Machine-learning estimates, not calculations

{"formula": "film of trigonal PtSe2(0001) on tetragonal Ta3B2(110)", "xc": "surrogate r2SCAN+rVV10", "work of separation [J/m²]": 2.3}
{"formula": "film of D0a Cu3Al(100) on orthorhombic Ge2ON2(110)", "xc": "surrogate r2SCAN+rVV10", "remark": "this method failed a lab check: work of separation", "work of separation [J/m²]": 2.04}
{"formula": "C2/m TaAs2(20-1) on P63/mcm Sc5Ge3(0001)", "xc": "surrogate r2SCAN+rVV10", "work of separation [J/m²]": 2.52}
{"formula": "film of tetragonal Zr2Ni(110) on hexagonal FeSn(10-10)", "xc": "surrogate r2SCAN+rVV10", "work of separation [J/m²]": 3.54}
{"formula": "interface between La(001) and ZnTiO3(0001) (ilmenite structure)", "xc": "surrogate r2SCAN+rVV10", "remark": "this method failed a lab check: a work of adhesion's change between two substrates", "work of separation [J/m²]": 2.24}
{"formula": "P63/mcm Y5Si3(0001) on P3112 V6C5(0001)", "xc": "surrogate r2SCAN+rVV10", "work of separation [J/m²]": 3.8}
{"formula": "film of hexagonal NiSb(10-10) on TaN(10-11) (P-62m)", "xc": "surrogate r2SCAN+rVV10", "work of separation [J/m²]": 1.57}
{"formula": "film of rhombohedral Pd20Te7(01-12) on cubic PbTiO3(100)", "xc": "surrogate r2SCAN+rVV10", "remark": "this method failed a lab check: work of separation", "work of separation [J/m²]": 0.92}
{"formula": "film of cubic Nb3Al2C(100) on cubic GeTe(111)", "xc": "surrogate r2SCAN+rVV10", "remark": "this method failed a lab check: work of separation", "work of separation [J/m²]": 2.16}
{"formula": "interface between Ca(001) and N-ended Ti3AlN(111) (antiperovskite structure)", "xc": "surrogate r2SCAN+rVV10", "remark": "this method has passed no lab check, and failed one on pairs that react", "work of separation [J/m²]": 2.03}
{"formula": "film of cubic TiRu(110) on hexagonal BN(0001)", "xc": "surrogate r2SCAN+rVV10", "remark": "this method failed a lab check: work of separation", "work of separation [J/m²]": 1.12}
{"formula": "film of cubic HoTl(100) on cubic BN(110)", "xc": "surrogate r2SCAN+rVV10", "remark": "this method failed a lab check: work of separation", "work of separation [J/m²]": 2.09}
{"formula": "film of monoclinic Pd7Se2(001) on face-centered cubic Au(110)", "xc": "surrogate r2SCAN+rVV10", "work of separation [J/m²]": 2.52}
{"formula": "I4/mcm Zr2Ni(110) on Fm-3m LiBr(100)", "xc": "surrogate r2SCAN+rVV10", "remark": "this method failed a lab check: work of separation", "work of separation [J/m²]": 0.76}
{"formula": "film of rutile-type RuO2(100) on orthorhombic Ta5B6(010)", "xc": "surrogate r2SCAN+rVV10", "work of separation [J/m²]": 3.66}
{"formula": "film of cubic TiC(100) on TaN(11-20) (P-62m)", "xc": "surrogate r2SCAN+rVV10", "work of separation [J/m²]": 1.56}
{"formula": "film of fcc Cu(100) on hexagonal Hf(10-10)", "xc": "surrogate r2SCAN+rVV10", "work of separation [J/m²]": 3.74}
{"formula": "P6/mmm TiB2(10-12) on Fm-3m Rb2SnCl6(100)", "xc": "surrogate r2SCAN+rVV10", "remark": "this method failed a lab check: work of separation", "work of separation [J/m²]": 1.43}
{"formula": "C2/m Sr2Ru3O10(10-1) on Cmc21 Ca3Ti2O7(100)", "xc": "surrogate r2SCAN+rVV10", "remark": "this method failed a lab check: work of separation", "work of separation [J/m²]": 0.99}
{"formula": "P63mc GaN(0001)A on P3221 SiO2(10-10)", "xc": "surrogate r2SCAN+rVV10", "work of separation [J/m²]": 3.52}
{"formula": "film of monoclinic TaSb2(10-1) on B2 SmRh(100)", "xc": "surrogate r2SCAN+rVV10", "work of separation [J/m²]": 2.65}
{"formula": "Im-3m Cr(110) on F-43m AlSb(110)", "xc": "surrogate r2SCAN+rVV10", "remark": "this method failed a lab check: work of separation", "work of separation [J/m²]": 2.22}
{"formula": "film of hexagonal Zr(0001) on D03 Fe3Si(100)", "xc": "surrogate r2SCAN+rVV10", "work of separation [J/m²]": 4.06}
{"formula": "film of cubic TiIr3(100) on tetragonal Zr3Te(100)", "xc": "surrogate r2SCAN+rVV10", "work of separation [J/m²]": 4.84}
{"formula": "film of rhombohedral Bi3Se4(0001) on trigonal V6C5(0001)", "xc": "surrogate r2SCAN+rVV10", "work of separation [J/m²]": 1.93}
{"formula": "film of α-W(111) on high-temperature hexagonal BaAl2O4(0001)", "xc": "surrogate r2SCAN+rVV10", "remark": "this method failed a lab check: work of separation", "work of separation [J/m²]": 1.93}
{"formula": "film of NaCl-type GdSb(100) on rhombohedral NaNO3(11-20)", "xc": "surrogate r2SCAN+rVV10", "remark": "this method failed a lab check: work of separation", "work of separation [J/m²]": 1.01}
{"formula": "P63/mmc Ti3SiC2(10-12) on P63/mmc Ti(10-10)", "xc": "surrogate r2SCAN+rVV10", "work of separation [J/m²]": 4.49}
{"formula": "film of tetragonal NbRu(101) on cubic ZrO2(111)", "xc": "surrogate r2SCAN+rVV10", "remark": "this method failed a lab check: work of separation", "work of separation [J/m²]": 2.16}
{"formula": "film of cubic HfB12(110) on trigonal Ti2O(0001)", "xc": "surrogate r2SCAN+rVV10", "work of separation [J/m²]": 6.09}
{"formula": "interface between CuAu(101) and NbB(010) (CrB structure)", "xc": "surrogate r2SCAN+rVV10", "remark": "this method has passed no lab check, and failed one on pairs that react", "work of separation [J/m²]": 3.51}
{"formula": "film of A15 W(100) on NaCl-type ErAs(100)", "xc": "surrogate r2SCAN+rVV10", "work of separation [J/m²]": 2.64}